Calculated results with some random noise added

With approximate HSE06, we obtain for Al on Hf's site next to F on O's site in monoclinic HfO2 (P21/c) (remark: the host may rearrange around Al_Hf–F_O(+2); the host may rearrange around Al_Hf(+1)) a binding energy (positive if they attract) (Al_Hf(+1) + F_O(+1) → Al_Hf–F_O(+2)) of 0.15 eV.